Surrogate-model predictions

Calculations on Zr(10-10) deposited on AuSn4(110) with estimated r²SCAN+rVV10 yield an interfacial work of separation of 2.8 J/m2. Calculations on Pm-3m ThRh3(100) on Fm-3m Pt(100) with estimated r²SCAN+rVV10 yield an interfacial work of separation of 4.6 J/m2. With estimated r²SCAN+rVV10, we obtain for ZrPtGe(001) deposited on NiTe2(0001) an interfacial work of separation of 1.7 J/m2. With estimated r²SCAN+rVV10, we obtain for F-43m BeTe(110) on Pnnm RuSb2(110) an interfacial work of separation of 0.5 J/m2. Calculations on TiC(100) deposited on Cu2ZnGeTe4(001) with estimated r²SCAN+rVV10 (remark: this method failed a lab check: work of separation) yield an interfacial work of separation of 1.2 J/m2. Calculations on V3B4(110) deposited on ThP(100) with estimated r²SCAN+rVV10 yield an interfacial work of separation of 2.4 J/m2. With estimated r²SCAN+rVV10, we obtain for Sc2C(0001) deposited on SmRh(111) an interfacial work of separation of 2.8 J/m2. Calculations on Pmmn RuB2(110) on P-6m2 MoP(0001) with estimated r²SCAN+rVV10 yield an interfacial work of separation of 5.3 J/m2. With estimated r²SCAN+rVV10, we obtain for AgSbF6(110) deposited on RbLaSe2(10-14) an interfacial work of separation of 0.6 J/m2. With estimated r²SCAN+rVV10, we obtain for Sr2SnS4(100) deposited on RbHoO2(10-14) an interfacial work of separation of 0.7 J/m2. With estimated r²SCAN+rVV10, we obtain for La(001) on HfO2(100) (polar orthorhombic hafnia structure) (remark: this method failed a lab check: a work of adhesion's change between two substrates) an interfacial work of separation of 1.8 J/m2. Calculations on Pd(100) deposited on CaF2(111) with estimated r²SCAN+rVV10 (remark: this method failed a lab check: work of separation) yield an interfacial work of separation of 0.5 J/m2.